Approximate values from a learned model:

With ML-r²SCAN+rVV10, we obtain for the (110) surface of SnS2 (Ibam) an ionisation energy of 6.86 eV.
Calculations on the (113) surface of SnF2 (C2/m) with ML-r²SCAN+rVV10 yield an ionisation energy of 6.04 eV.